Machine-learning estimates, not calculations

{"compound": "3C-SiC", "system": "Ta–vacancy pair moving on the Si sublattice, q=+4", "method": "ML-DFT-HSE06", "migration barrier [eV]": 5.37}